Neural-network predictions for possibly hypothetical materials (not calculations):

When Ba4Pd3Zn (Pmm2) is calculated with ML-r²SCAN, the bare plasma frequency ω_pl is 2.72 eV.
We ran ML-r2SCAN with hybrid band edges on a Ti₀.₉La₀.₁O₁.₉₅ gate dielectric on WS₂ monolayer (remark: a learned potential made the glass; this method failed a lab check) and found that its conduction band offset of the insulator with respect to the semiconductor is 0.28 eV.
When the V_Nb defect in Li₆Nb₂O₇ (P1̄, no. 2) (in the growth that favours it most) is calculated with ML-r2SCAN with HSE06 band edges (remark: further charges may be stable), the ΔH_f (E_F = E_VBM + E_g/2) is 0.66 eV.
We ran ML-r2SCAN+rVV10 on a (111̄) slab of GeH₂MnO₄ (Pm, no. 6) and found that its surface energy σ is 0.80 J/m2.
When FeLuO₇Si₂ (C2/m, no. 12) is calculated with ML-HSE, the ε_∞ is 3.37.
When ordered InAs₀.₈P₀.₂ (I222, no. 23) is calculated with ML-r2SCAN+rVV10, the electron effective mass is 0.050 m_0.
We ran ML-r²SCAN on Au₅InSc (I4̄m2, no. 119) and found that its B_0 is 130 GPa.
When CsAsS2 (C2/c) is calculated with ML-HSE, the predicted energy band gap is 2.86 eV.